A fitted model's guesses for possibly hypothetical materials

triclinic ZnIn2TeSe3 (P1) by ML-r2SCAN and r2SCAN+rVV10 -> static εr 10.6
tetragonal Sr2Cu3O4Cl2 (I4/mmm) by ML-PBEsol+U -> static εr 10.5
orthorhombic Ho2Zr2Te4Pt2Pb3 (Fdd2) by ML-r²SCAN -> static εr 35.0
rhombohedral Y4Zn2SnIrO14 (R3) by ML-r2SCAN, with HSE06's ε∞ -> static εr 24.2
monoclinic Pd2CdGeSeS3 (Cm) by ML-r2SCANh -> static εr 12.6
Ca15Se3S10O2 (Pm) by ML-r²SCAN -> static εr 12.7
monoclinic KY2OsSe6 (P21/c) by ML-PBEsol+U -> static εr 18.7
triclinic BaTi4As3P3O24 (P-1) by ML-r²SCAN -> static εr 14.4
monoclinic YO(OH) by ML-r2SCAN and HSE06 -> static εr 13.3
Y7Mg2Mn2BiO19 (P21) by ML-r2SCAN+U and HSE06 -> static εr 18.1
orthorhombic La2FeSbO7 (Imma) by ML-r2SCAN+U and HSE06 -> static εr 23.0
triclinic CH7N7O4 (P-1) by ML-r²SCAN -> static εr 4.53
cubic FrH (Fm-3m) by ML-r²SCAN -> static εr 10.6
SrScAlTiO6 (R3) by ML-r²SCAN -> static εr 21.9
CoHf3O8 (R-3m) by ML-r2SCAN+rVV10 and HSE06 -> static εr 21.8
monoclinic BeB2C2 (Cc) by ML-r²SCAN -> static εr 10.8
triclinic ZnC2Se2O6F6 (P1) by ML-r2SCAN and r2SCAN+rVV10 -> static εr 4.98
hexagonal ZnInAg2GeF9 (P63) by ML-r²SCAN -> static εr 10.9
tetragonal Tl2MnGeTe4 (I-42m) by ML-r2SCAN+rVV10 and PBEsol+U -> static εr 30.9
monoclinic InF2 (C2/c) by ML-r²SCAN -> static εr 18.0
SrGdScHfO6 (Pc) by ML-r²SCAN -> static εr 27.4
tetragonal Cs9TlPdRu3F25 (P-4) by ML-r2SCAN and HSE06 -> static εr 7.4
SiAsSe (P21/c) by ML-r2SCAN+rVV10 and PBEsol+U -> static εr 9.6
Ca9YBi3I10Cl2 (P-1) by ML-r2SCAN+rVV10 and PBEsol+U -> static εr 9.6
monoclinic Na3ScNp2S6 (C2/m) by ML-r²SCAN -> static εr 15.6
MgNiI4 (P2/m) by ML-r2SCAN+U+rVV10 and HSE06 -> static εr 7.3
orthorhombic Ga2TiO5 (Cmc21) by ML-r²SCAN -> static εr 20.5
Ba2CaP2 (P21/c) by ML-r²SCAN -> static εr 16.5
monoclinic SrCaMgAl3Si3P (Pm) by ML-r2SCANh -> static εr 18.1
cubic Pr4Sm6O15 (Ia-3) by ML-PBE0 -> static εr 14.1
monoclinic PbAcO2I (P21/m) by ML-r²SCAN -> static εr 15.1
rhombohedral CoHPO3 (R-3) by ML-r2SCAN+U -> static εr 5.61